Estimated by a model fitted to DFT

Within ML-HSE06, Br replacing an O atom next to a C_Be substitution in wurtzite BeO (space group P63mc) is found to have a pair binding energy at total charge -5 of 3.45 eV. Migration of interstitial In in SiC (space group F-43m) (3C, charge +1) was studied in estimated HSE06, where its migration energy equals 2.11 eV. Within ML-estimated HSE06, Mg substituting for Zn adjacent to the C-on-Zn substitution in zinc-blende ZnS (space group F-43m) (remark: shallow levels aren't counted) is found to have an energy of the 0/-2 transition above the valence band top of 2.83 eV. Within ML-predicted HSE06, substitutional Mg on the B site paired with Cl substituting for N at nearest-neighbour distance in cubic BN is found to have a binding energy (Fermi level at the conduction band's bottom) of 1.01 eV. Within ML-estimated HSE06, interstitially diffusing Mn in the +2 charge state in silicon is found to have a migration barrier of 0.84 eV. The nearest-neighbour pair of Be occupying one Zr site and substitutional Re on the Hf site in HfZrO4 (space group Pc) (an ordered alloy) was studied in ML-estimated HSE06 (remark: shallow levels aren't counted), where its transition level below conduction band (0/-1) equals 2.45 eV. Within surrogate r2SCAN, interstitially diffusing Cr carrying total charge +1 in SiO2 (space group P3221) (α-quartz) is found to have a migration barrier of 0.4 eV. Within ML-HSE06, P on the Si site beside Ga replacing a Si atom in β-Si3N4 is found to have an association energy for Ga_Si(-1) + P_Si(-3) → Ga_Si–P_Si(-4) of -1.41 eV.